formula & space group & case & method & remark & result \\
\hline
amorphous Al2O3–MgO–SiO2 (75.4 mol% Al2O3, 14 mol% MgO, 10.5 mol% SiO2) & - & - & an ML model of a learned potential & - & density 2.88 g/cm³ \\
(0001)-oriented CuNi2Mn3 surface & P-3m1, No. 164 & - & ML-r2SCAN & - & work function 3.99 eV \\
(010)-oriented Hg2CuTe3 surface & Imm2, No. 44 & - & ML-r2SCAN & - & adsorption energy of O by r2SCAN 1.99 eV \\
Dy2BeAl2ZnO8 & Fd-3m & Al on Zn's site & ML-r2SCAN with HSE06 band edges & further charges may be stable; 4f levels left out & transition level above valence band (+1/0) 5.46 eV \\
Al2B2AsN3 & P2_1/c, No. 14 & - & ML-HSE06 & - & electronic permittivity 5.01 \\
AlS2 & P4/nmm, No. 129 & - & ML-r2SCAN+rVV10 & - & bulk modulus 37.6 GPa \\
NaLi3S2 & P-3m1 & (0001) surface, from the bulk band edges & ML-r2SCAN & - & ionization energy 3.73 eV \\
amorphous Si57Ta30Mg13 oxide & - & - & ML-r2SCAN & a learned potential made the glass & predicted gap with tail states 3.85 eV \\
La4HfZnGe2Pt7 & F-43m & - & ML-r2SCAN & - & shear modulus 23.3 GPa \\
(001)-oriented BiLaSrBaO6 surface & P222, No. 16 & - & ML-r2SCAN+D4 & - & ionization energy 4.43 eV \\
(0001)-oriented TmScB2O6 surface & R-3, No. 148 & - & ML-r2SCAN & 4f levels left out & ionization energy 5.54 eV \\
SnFr2As2S6 & P-3m1, No. 164 & - & ML-r2SCAN+rVV10 & - & electron effective mass 0.32 electron masses \\